Estimates for ideal, clean interfaces

ML-predicted r2SCAN+rVV10 gives Pnma Ca3SiO(100) on Fm-3m RbCl(110) a separation work of 0.52 J/m^2. ML-predicted r2SCAN+rVV10 predicts that DyH₂(111) on a TaS₂(0001) substrate has a separation work of 2 J/m^2. ML-predicted r2SCAN+rVV10 predicts that a Rh(111) coating on Ta-ended Ta₂N(0001) (remark: this method has passed no lab check, and failed one on pairs that react) has an ideal work of separation (W_sep) of 6.33 J/m^2. ML-predicted r2SCAN+rVV10 gives Ti₅Si₄(101) on a HfRu(110) substrate a separation work of 3.83 J/m^2. ML-predicted r2SCAN+rVV10 predicts that Ni₂In₃(0001) on an YRh₂(100) substrate has a separation work of 3.08 J/m^2. ML-predicted r2SCAN+rVV10 gives Ti₃SiC₂(0001) on an YIr₂(111) substrate a separation work of 4.75 J/m^2. ML-predicted r2SCAN+rVV10 predicts that Fm-3m Ag(111) on P63/mcm Sc5Ge3(0001) has a separation work of 2.22 J/m^2. ML-predicted r2SCAN+rVV10 predicts that Nb₃Pt(110) on a CuGaS₂(110) substrate (remark: this method failed a lab check: work of separation) has a separation work of 2.9 J/m^2. ML-predicted r2SCAN+rVV10 predicts that Cmc21 Ge2ON2(110) on Pbcn BiVO4(010) has a separation work of 1.69 J/m^2. ML-predicted r2SCAN+rVV10 predicts that P4/mbm Hf3Si2(100) on Fm-3m PaAs(100) has a separation work of 2.25 J/m^2. ML-predicted r2SCAN+rVV10 predicts that Pt₂Ge(101̄0) on a CaSO₄(010) substrate (remark: this method failed a lab check: work of separation) has a separation work of 0.38 J/m^2. ML-predicted r2SCAN+rVV10 predicts that Mo(100) on a BeSe(110) substrate (remark: this method failed a lab check: work of separation) has a separation work of 1.95 J/m^2.